Surrogate-model predictions for real and hypothetical materials:

Crystal  Method  Valence band lineup (SrHBr measured from TiPtSn) [eV]
tetragonal SrHBr(001) on top of cubic TiPtSn(100)  ML-r²SCAN+rVV10 with HSE06 band edges  -2.85